Machine-learning estimates, not calculations

ErMg (100) grown on CaSe (100) by ML-predicted r2SCAN+rVV10 (remark: this method failed a lab check: work of separation) → W_sep 0.96 J/m^2
P42/mnm V8N(110) on P-6m2 TaN(10-10) by ML-predicted r2SCAN+rVV10 → W_sep 4.07 J/m^2
hexagonal YSi2 (10-11) grown on CaSnF6 (01-12) by ML-predicted r2SCAN+rVV10 (remark: this method failed a lab check: work of separation) → W_sep 0.75 J/m^2
Ta2GaC (0001) grown on AlN (0001)B by ML-predicted r2SCAN+rVV10 (remark: this method failed a lab check: work of separation) → W_sep 4.29 J/m^2
Ti3Ge (110) grown on NbSi2 (10-11) by ML-predicted r2SCAN+rVV10 → W_sep 3.41 J/m^2
Ag2F (01-11) grown on Mg2Si (110) by ML-predicted r2SCAN+rVV10 (remark: this method failed a lab check: work of separation) → W_sep 2.43 J/m^2
Zr5Te4 (100) grown on AlP (110) by ML-predicted r2SCAN+rVV10 (remark: this method failed a lab check: work of separation) → W_sep 1 J/m^2
HfSi2 (010) grown on Sr3SiO (010) by ML-predicted r2SCAN+rVV10 (remark: this method failed a lab check: work of separation) → W_sep 1.64 J/m^2
MgAu (100) grown on TiSi2 (010) [Fddd] by ML-predicted r2SCAN+rVV10 → W_sep 2.28 J/m^2
Fm-3m TaN(100) on Pm-3m HoTl(110) by ML-predicted r2SCAN+rVV10 → W_sep 2.12 J/m^2
NiAl (110) grown on RbYS2 (10-14) by ML-predicted r2SCAN+rVV10 (remark: this method failed a lab check: work of separation) → W_sep 0.71 J/m^2
LiPd (10-10) grown on HfTe2 (0001) by ML-predicted r2SCAN+rVV10 → W_sep 1.37 J/m^2
Tb2O2Te (103) grown on Bi2GeTe4 (0001) by ML-predicted r2SCAN+rVV10 → W_sep 0.38 J/m^2
Ca (001)/Ti-terminated 211 MAX-type Ti2AlN (0001) by ML-predicted r2SCAN+rVV10 (remark: this method has passed no lab check, and failed one on pairs that react) → W_sep 2.25 J/m^2
MoC (10-10) grown on orthorhombic CaSnO3 (010) by ML-predicted r2SCAN+rVV10 (remark: this method failed a lab check: work of separation) → W_sep 2.29 J/m^2
ErSb (100) grown on β-Co (100) by ML-predicted r2SCAN+rVV10 → W_sep 2.32 J/m^2
YbHg (110) grown on TiAl3 (001) by ML-predicted r2SCAN+rVV10 → W_sep 2.34 J/m^2
R-3m PtCoO2(11-20) on Im-3m Ra(110) by ML-predicted r2SCAN+rVV10 → W_sep 2.53 J/m^2
HfRu (111) grown on PdCoO2 (0001) by ML-predicted r2SCAN+rVV10 → W_sep 4.89 J/m^2
CaAg (111) grown on Ba3P4 (100) by ML-predicted r2SCAN+rVV10 (remark: this method failed a lab check: work of separation) → W_sep 1.2 J/m^2
AgMg (110)/C40-type TaSi2 (0001) by ML-predicted r2SCAN+rVV10 (remark: this method has passed no lab check, and failed one on pairs that react) → W_sep 2.42 J/m^2
LaGa2 (0001) grown on NbIr3 (111) by ML-predicted r2SCAN+rVV10 → W_sep 3.8 J/m^2
P63/mmc Ho(10-11) on Fd-3m LaMg2(110) by ML-predicted r2SCAN+rVV10 → W_sep 1.99 J/m^2
Pm-3m HoRh(110) on Im-3m Na(110) by ML-predicted r2SCAN+rVV10 → W_sep 1.08 J/m^2
MnPt (110) grown on FeB (110) by ML-predicted r2SCAN+rVV10 → W_sep 3.47 J/m^2
PdAs2 (100) grown on NdN (100) by ML-predicted r2SCAN+rVV10 (remark: this method failed a lab check: work of separation) → W_sep 1.4 J/m^2
TaB (010) grown on Co2FeAl (110) by ML-predicted r2SCAN+rVV10 → W_sep 4.87 J/m^2
Mo3B2 (110) grown on KErTe2 (10-14) by ML-predicted r2SCAN+rVV10 (remark: this method failed a lab check: work of separation) → W_sep 1.78 J/m^2
FeNi3 (111) grown on Zr (0001) by ML-predicted r2SCAN+rVV10 → W_sep 4.58 J/m^2
P63/mmc Ru(10-10) on P63/mmc AuSn(10-11) by ML-predicted r2SCAN+rVV10 → W_sep 3.17 J/m^2
CoAl(110) on CaO(110) (rock salt structure) by ML-predicted r2SCAN+rVV10 (remark: this method failed a lab check: a work of adhesion's change between two substrates) → W_sep 1.52 J/m^2
CdTe (111)A grown on InS (010) by ML-predicted r2SCAN+rVV10 → W_sep 0.69 J/m^2